- melt-quenched amorphous Si₀.₅₈La₀.₂₈Y₀.₀₉Sr₀.₀₅Ox: an ML model of a learned potential density 3.92 g/cm³
- amorphous As66Sc24Ti10 oxide: ML-DFT (r2SCAN) (remark: a learned potential made the glass) formation energy -2.37 eV/atom
- C₁₅H₉N₃O₂ (#2): ML-r2SCAN+rVV10 mean electron effective mass 6.0 electron masses
- KBiSb₂Te₆ (#4): ML-r2SCAN+rVV10 shear modulus 11.0 GPa
- melt-quenched amorphous gallium lanthanum oxide (La/(Ga+La) = 0.12): ML-r2SCAN+rVV10 (remark: a learned potential made the glass) Young's modulus 107 GPa
- P-6m2 MoC(10-10) on Fm-3m NaBr(100): ML-r2SCAN+rVV10 with HSE06 band edges (remark: this method failed a lab check) electron barrier 3.57 eV
- Ga₂Co₅Ni₃Pd₂₀ (#65): ML-DFT (r2SCAN) shear modulus 64 GPa
- Y₀.₅Bi₀.₅ScO₃–LaScO₃ heterointerface on a (001) SrTiO₃ substrate: an ML model of a dielectric-dependent hybrid with spin–orbit coupling (remark: this method failed a lab check) electron barrier from the first layer into the second 1.05 eV